SnBiP2 (R-3m), neutral Sn vacancy, Sn-rich | ML-r2SCAN+rVV10 | E_form 0.86 eV